Calculated results with some random noise added

Task: estimate the approximate hybrid DFT (HSE06) result for Al migration by the vacancy mechanism in TiO2 [P42/mnm] (rutile, on Ti's site, paired with a vacancy of Ti, charge -5) (remark: The guest and the vacancy have formal charges of one sign, so they may repel, and be kept together only by the definition).
Answer: E_mig for 3D diffusion 1.47 eV

Q: What does approximate hybrid DFT (HSE06) give for Al_Ge-V_Ge in α-Ge (remark: Al_Ge–v_Ge(-2) may not be converged)?
A: The binding energy Eb (> 0 is attractive) for Al_Ge (q = -1) + V_Ge (q = -1) → (Al_Ge–V_Ge) (q = -2) is 0.87 eV.

Task: estimate the approximate hybrid DFT (HSE06) result for W on Hf's site next to a vacancy of O in monoclinic HfO2 [P21/c].
Answer: binding energy Eb (> 0 is attractive) for W_Hf (q = 0) + V_O (q = +1) → (W_Hf–V_O) (q = +1) -0.12 eV

Q: What does approximate hybrid DFT (HSE06) give for vanadium hopping between interstitial positions in CSi [P63mc] (4H, charge state 0, unpaired electrons: 1) (remark: The lowest form's or the saddle's largest moves, in the smaller cell and then in HSE06, add up to over 0.8 Å, so HSE06's value is less sure)?
A: The migration energy barrier Em parallel to the (0 0 1) plane is 3.63 eV.

Q: What does approximate DFT (r2SCAN) give for Ga migration by the interstitial mechanism in SrTiO3 [I4/mcm] (tetragonal, charge +3)?
A: The E_mig for 3D diffusion is 0.33 eV.

Task: estimate the approximate hybrid DFT (HSE06) result for Al_Zn-V_Zn in GaInO4Zn [P2/m] (long-range-ordered alloy).
Answer: binding energy Eb (> 0 is attractive) for Al_Zn (q = +1) + V_Zn (q = -2) → (Al_Zn–V_Zn) (q = -1) 0.77 eV

Q: What does approximate DFT (r2SCAN) give for aluminum hopping between interstitial positions in O4SiZr [I41/amd] (zircon-type, charge state +3)?
A: The [0 0 1] migration barrier is 0.46 eV.

Task: estimate the approximate hybrid DFT (HSE06) result for Be_In-S_P in cubic InP [F-43m].
Answer: binding energy Eb (> 0 is attractive) for Fermi energy at mid-gap 0.75 eV

Q: What does approximate DFT (r2SCAN) give for Al migration by the interstitial mechanism in MoS2 [P63/mmc] (bulk 2H, charge +1)?
A: The migration energy barrier Em parallel to the (0 0 1) plane is 2.27 eV.

Task: estimate the approximate hybrid DFT (HSE06) result for Cl_S-Cl_S in tungstenite (S2W) [P63/mmc].
Answer: (+/0) level's depth below the conduction band minimum 0.05 eV

Q: What does approximate hybrid DFT (HSE06) give for interstitial N next to interstitial N in wurtzite AlN [P63mc]?
A: The (−/2−) level relative to the valence band maximum is 3.56 eV.

Q: What does approximate hybrid DFT (HSE06) give for Si_Sb-Zn_Ga in zincblende GaSb?
A: The binding energy Eb (> 0 is attractive) for neutral pair from neutral constituents is -0.09 eV.

Q: What does approximate hybrid DFT (HSE06) give for Ag on Zn's site next to interstitial H in wurtzite ZnO [P63mc]?
A: The (+/0) level relative to the valence band maximum is 0.59 eV.

Q: What does approximate DFT (r2SCAN) give for sodium hopping between interstitial positions in O2Si [P3221] (α-quartz, charge state +1)?
A: The [0 0 1] migration barrier is 0.42 eV.

Task: estimate the approximate DFT (r2SCAN) result for diffusion of the Sn_Sc-V_Sc complex in O3Sc2 [Ia-3] (bixbyite, charge state -2).
Answer: E_mig for 3D diffusion 2.77 eV

Task: estimate the approximate DFT (r2SCAN) result for Cl migration by the vacancy mechanism in Ga2O3 [C2/m] (β-phase, on O's site, paired with a vacancy of O, charge +3) (remark: The guest and the vacancy have formal charges of one sign, so they may repel, and be kept together only by the definition).
Answer: [0 1 0] migration barrier 1.84 eV

Task: estimate the approximate hybrid DFT (HSE06) result for Re on W's site next to interstitial H in 2H-WSe2 [P63/mmc] (remark: the donor level of Re_W is probably too deep).
Answer: binding energy Eb (> 0 is attractive) for Re_W (q = +1) + H_i (q = +1) → (Re_W–H_i) (q = +2) 0.04 eV

Q: What does approximate hybrid DFT (HSE06) give for F_O-V_Y in cubic O3Y2 [Ia-3] (remark: the host may rearrange around F_O–v_Y(+1))?
A: The binding energy Eb (> 0 is attractive) for F_O (q = +1) + V_Y (q = 0) → (F_O–V_Y) (q = +1) is 0.93 eV.

Q: What does approximate hybrid DFT (HSE06) give for Mg on Al's site next to interstitial H in alpha-Al2O3 [R-3c]?
A: The binding energy Eb (> 0 is attractive) for Fermi energy at the conduction band edge is -0.28 eV.

Task: estimate the approximate hybrid DFT (HSE06) result for P_Te-V_Cd in zincblende CdTe [F-43m] (remark: the host may rearrange around P_Te–v_Cd(+1); the host may rearrange around P_Te–v_Cd(-1); P_Te–v_Cd can rearrange into a lower defect).
Answer: (+/−) level relative to the valence band maximum 0.66 eV

Task: estimate the approximate hybrid DFT (HSE06) result for Ge_Zr-N_O in monoclinic O2Zr [P21/c] (remark: Ge_Zr–N_O(+5) has rearranged away from the named sites).
Answer: binding energy Eb (> 0 is attractive) for Ge_Zr (q = 0) + N_O (q = +5) → (Ge_Zr–N_O) (q = +5) 1.37 eV

Task: estimate the approximate hybrid DFT (HSE06) result for B_Si-V_N in sinoite (N2OSi2) (remark: B_Si–v_N can rearrange into a lower defect; v_N(0) can rearrange into a lower defect; v_N can rearrange into a lower defect).
Answer: binding energy Eb (> 0 is attractive) for neutral pair from neutral constituents 4.6 eV

Q: What does approximate hybrid DFT (HSE06) give for Hf_Ge-N_O in hexagonal GeO2?
A: The (0/−) level relative to the valence band maximum is 3.58 eV.

Q: What does approximate hybrid DFT (HSE06) give for Al_In-Ga_In in cubic In2O3?
A: The (+/0) level relative to the valence band maximum is 0.98 eV.